Estimated by a model fitted to DFT

V2AlC(0001) grown on RbH(110); ML-r²SCAN+rVV10 (remark: this method failed a lab check: work of separation); work of separation W_sep 1.31 J/m^2
Ba2Nb5O9(001) grown on WSi2(101); ML-r²SCAN+rVV10; work of separation W_sep 1.61 J/m^2
TiAl(101) grown on Hf3Ge2(110); ML-r²SCAN+rVV10; work of separation W_sep 3.59 J/m^2
MgI2(0001) grown on BaWO4(101); ML-r²SCAN+rVV10; work of separation W_sep 0.23 J/m^2
Ga(010)/orthorhombic perovskite-structured CaZrO3(001); ML-r²SCAN+rVV10 (remark: this method failed a lab check: a work of adhesion's change between two substrates); work of separation W_sep 1 J/m^2
rhombohedral BaTiO3(11-20) grown on InN(11-20); ML-r²SCAN+rVV10; work of separation W_sep 0.91 J/m^2
P63/mmc Ti2AlN(10-10) on Fddd RuAl2(111); ML-r²SCAN+rVV10 (remark: this method failed a lab check: work of separation); work of separation W_sep 1.68 J/m^2
TiAlN2(110) [rock salt (100)] grown on ZrSi2(010); ML-r²SCAN+rVV10; work of separation W_sep 1.95 J/m^2